Estimates, from a fitted model

Columns: ML-estimated band gap energy [electronvolts]; ML-estimated point of fusion [K]
Cs$_{4}$EuCl$_{6}$, 3.4 987
Li$_{2}$Ta$_{6}$As$_{2}$O$_{19}$, 3.9 1599
Li$_{2}$ZnSi$_{0.8}$Ge$_{0.2}$, 0.9 1118
B$_{6}$WS$_{6}$O$_{24}$, 3.1 728
DyTa0.8Nb0.2O4, 4.7 2173
Al$_{0.9}$In$_{0.1}$Se, 2.4 1191
SrHgS$_{2}$, 2.2 1222
K(IS$_{2}$)$_{2}$, 2.0 498
BeAlGeN3 [P63mc], 5.0 1951
Dy$_{3}$Ga$_{0.96}$Al$_{0.04}$S$_{6}$, 2.8 1645
Li6Ni3Sn10Te24S, 0.34 815
Pb$_{0.64}$Cd$_{0.36}$F$_{2}$ [#225], 5.4 1034
Sr$_{2}$NdYS$_{5}$, 2.7 1880
Al$_{0.95}$In$_{0.05}$P, 2.5 2151
TaFe$_{1.03}$Cd$_{0.2}$Te$_{3}$, 0.03 1186
Nd2CaIrO6, 0.69 1967
Mn$_{2}$W$_{3}$O$_{8}$, 1.7 1706
LiTbMoAs$_{2}$O$_{10}$, 3.3 1266
ClNiSb [#216], 1.1 914
Cd$_{0.52}$Hg$_{0.48}$Te, 0.40 1064
Gd4Ti(SO)4, 1.1 1878
Ce3O4Br, 2.7 2291
Al$_{0.79}$In$_{0.21}$P$_{0.079}$Sb$_{0.921}$ [#216], 1.4 1097
Cs$_{0.5}$K$_{1.5}$SnCl$_{6}$, 4.3 770
LaSbTe2O, 0.64 1244
LaCd3(SeCl3)2, 3.3 897
La$_{2}$Ti$_{2}$GeO$_{9}$, 3.6 1749
LuSc$_{0.96}$In$_{0.04}$Fe$_{2}$O$_{6}$ [#185], 1.9 1954
Tl$_{6}$SeF$_{4}$ [#128], 2.1 736
Ta$_{2}$Pt$_{2}$O$_{7}$, 1.7 1834
K$_{2.55}$Na$_{0.45}$N, 1.0 664
FeO$_{4}$S$_{4}$F$_{3}$, 2.7 521